Neural-network predictions (not simulated directly).

With ML-HSE06 hybrid DFT, we obtain for LuAsF$_8$ in P2$_1$/m, no. 11 an optical dielectric constant of 2.09.
Calculations on Rb$_3$Bi$_2$Br$_9$ in P$\bar{3}$m1, no. 164 with ML-r2SCAN and r2SCAN+rVV10 yield an optical dielectric constant of 3.85.
Calculations on ZnCd4Hg2Te6Se in I-4m2 with ML-r2SCAN meta-GGA yield a r2SCAN electronic dielectric constant of 9.1.
With ML-r2SCAN meta-GGA, we obtain for Ra$_2$AgF$_8$ in Immm, no. 71 a r2SCAN electronic dielectric constant of 2.96.
With ML-r2SCAN meta-GGA, we obtain for In$_2$RuO$_5$ in C2/m, no. 12 an optical dielectric constant of 6.21.
Calculations on ScGa3S6 in R3 with ML-HSE06 hybrid DFT yield an optical dielectric constant of 7.75.
With ML-r2SCAN meta-GGA, we obtain for Li$_2$ThTe$_2$S in Fddd, no. 70 a r2SCAN electronic dielectric constant of 7.06.
Calculations on Li$_2$SnSe$_3$·7H$_2$O in P$\bar{1}$, no. 2 with ML-r2SCAN meta-GGA yield a r2SCAN electronic dielectric constant of 3.25.
With ML-HSE06 hybrid DFT, we obtain for Ag3VO4 in P2/c an optical dielectric constant of 5.91.
With ML-r2SCAN meta-GGA, we obtain for SrBiF$_5$ in C2/c, no. 15 a r2SCAN electronic dielectric constant of 2.62.
With ML-HSEsol, we obtain for La$_2$LuTa$_2$VO$_{12}$ in C2/c, no. 15 an optical dielectric constant of 4.06.
Calculations on Ac$_{2}$AlS$_{6}$Sc in P2$_{1}$/c with ML-r2SCAN meta-GGA yield an optical dielectric constant of 6.70.